K2TlUSe4 (space group P2/m, no. 10) | ML-HSE06 | estimated E_g 1.1 eV
Ce4Cu3Ni9O14 (space group Pma2) | ML-HSE06 | estimated E_g 0.1 eV
Cs9RbHgBr10Cl2 (space group Imm2, no. 44) | ML-HSE06 | estimated E_g 3.9 eV
Tl3CaCd2F9 (space group P-1) | an ML model of an optimally tuned hybrid with spin-orbit coupling | estimated E_g 6.3 eV
GdBi3S4Br4 (space group Pmm2, no. 25) | ML-HSE06 | estimated E_g 2.4 eV
RuMg2 (space group Pa-3, no. 205) | ML-HSE06 | estimated E_g 0.0 eV
FeLaCoO4 (space group Pbcm) | ML-HSE06 | estimated E_g 2.6 eV
RbTa3Mo2O14 (space group P-3m1) | ML-HSE06 | estimated E_g 4.1 eV